crystal  symmetry  theory  result
trigonal SrBTaO5  P-3c1, no. 165  ML-r2SCAN + spin-orbit coupling  linear-in-k valence-band spin-splitting parameter 0.0000 eV Å
Ba6FeCo2Cu6N6  R-3m  ML-r2SCAN  DOS at the Fermi level 0.221 per eV per atom
trigonal RbBaYCdGa2Cl14  P312, no. 149  ML-r2SCAN+rVV10  hole mass parallel to the c-axis 16.2 m₀
cubic Mn3Rh  Fm-3m, no. 225  ML-r2SCAN  absolute value of the spin polarization at EF 28.9 %
monoclinic BaCZnAl  Cc, no. 9  ML-r2SCAN  minimum unscreened plasma energy over polarizations 1.63 eV
orthorhombic Pt3Sb  Pmmn, no. 59  ML-r2SCAN  estimated SOC-corrected band gap 0.00 eV
trigonal LaScTeO6  P-31c, no. 163  ML-r2SCAN  infrared intensity sum 7593 km/mol
Mg4NiP8Ru4Au3  I-4m2  ML-r2SCAN  ρ·λ 28.8 ×10⁻¹⁶ Ω m²